- single-layer PbI₂ on a ZrSiS electrode: ML-r2SCAN+rVV10 with HSE06 band edges (remark: this method failed a lab check) n-type Schottky barrier 0.59 eV